Neural-network predictions for possibly hypothetical materials

compound & space group & method & vibrational contribution to the free energy at 600 K [meV atom⁻¹] \\
\hline
BaLiSb$_{2}$O$_{7}$ & Ama2, #40 & ML-r²SCAN & -51 \\
Al4Te3Se3O24 & Pbcn & ML-r²SCAN & -12 \\
RbMnAs & P4/nmm & ML-r²SCAN+rVV10 & -196 \\
ordered AlBr$_{0.75}$Cl$_{0.25}$O & R$\bar{3}$m, #166 & ML-r²SCAN+U+rVV10 & -55 \\
PrZn$_{2}$Al$_{2}$ & I4/mmm, #139 & ML-r²SCAN & -147 \\
CaCoGe$_{3}$ & Pm$\bar{3}$n, #223 & ML-r²SCAN & -159 \\
Al$_{3}$Ga$_{22}$BSb$_{14}$As$_{12}$ & P1, #1 & ML-r²SCAN+rVV10 & -159 \\
Tb(SeO$_{3}$)F & P2$_{1}$/c, #14 & ML-r²SCAN & -67 \\
Mn$_{15}$Co$_{10}$Bi$_{4}$P$_{6}$ & P4$_{1}$2$_{1}$2, #92 & ML-r²SCAN & -129 \\
Sr$_{15}$Cr$_{6}$Fe$_{4}$Mo$_{5}$O$_{45}$ & R3, #146 & ML-r²SCAN+U & -59 \\
NdNO$_{3}$ & R3c, #161 & ML-r²SCAN & -47 \\
NaGdIn$_{2}$Te$_{9}$ & P4/nbm, #125 & ML-r²SCAN & -248 \\
Ba$_{5}$Ho$_{8}$Mn$_{4}$Te$_{21}$ & I4/m, #87 & ML-r²SCAN+U & -243 \\
Ta$_{13}$Ge$_{6}$Ru$_{3}$O$_{47}$ & P3, #143 & ML-r²SCAN & -37 \\
GaVSbO$_{6}$ & C2/c, #15 & ML-r²SCAN+U & -19 \\
Ca$_{3}$Y$_{2}$O$_{6}$ & I4/mmm, #139 & ML-r²SCAN+U & -75 \\
Ra2YFeO6 & Fm-3m & ML-r²SCAN+U & -83 \\
K$_{4}$Ti$_{2}$Te$_{3}$S$_{10}$ & Immm, #71 & ML-r²SCAN+rVV10 & -163 \\
Ca2FeTeO6 & P-1 & ML-r²SCAN+U & -52 \\
Ni3Ge & P63/mmc & ML-r²SCAN & -127 \\
CoS2 & Pnnm & ML-r²SCAN & -80 \\
EuIr$_{2}$P$_{2}$ & P3$_{2}$21, #154 & ML-r²SCAN & -137 \\
YMg3Be3S9 & P-1 & ML-r²SCAN & -89 \\
ScBi$_{2}$O$_{4}$I & P2$_{1}$, #4 & ML-r²SCAN & -112 \\